Compound	Functional	Interface energy [J/m²]
MoIr3 on AlP(001)	ML-DFT (r2SCAN)	1.12
yttrium monoselenide in contact with indium phosphide (110)	ML-DFT (r2SCAN)	-0.10
ZrPt3 in contact with cadmium selenide (0001)	ML-DFT (r2SCAN)	1.02
RhPb2 in contact with Ga2AsP(001)	ML-DFT (r2SCAN)	0.67
CuAl in contact with Cd2SeTe(001)	ML-DFT (r2SCAN)	0.85
NbAl3 on Cd2SeTe(110)	ML-DFT (r2SCAN)	1.26
WIr3 in contact with 6H-SiC(000-1)	ML-DFT (r2SCAN)	1.08
scandium dihydride in contact with aluminum arsenide (001)	ML-DFT (r2SCAN)	0.32
ScNi2 in contact with c-BN(110)	ML-DFT (r2SCAN)	3.14
V3Ge in contact with indium phosphide (110)	ML-DFT (r2SCAN)	0.55
BaGe on Ge(111)	ML-DFT (r2SCAN)	0.30
AgZn in contact with 4H-SiC(0001)	ML-DFT (r2SCAN)	1.84
SrVO3 in contact with silicon(111)	ML-DFT (r2SCAN)	-2.02
tin triphosphide in contact with 3C-SiC(100)	ML-DFT (r2SCAN)	1.41
MoNi3 in contact with InGaP2(001)	ML-DFT (r2SCAN)	0.18
strontium in contact with diamond(111)	ML-DFT (r2SCAN)	3.20